Surrogate-model predictions:

- Ca2Zn2As3 in C2/m, migration of the Ca vacancy, ion charge: 3, path: the easiest: ML-r²SCAN on a learned potential's paths diffusion barrier 0.99 eV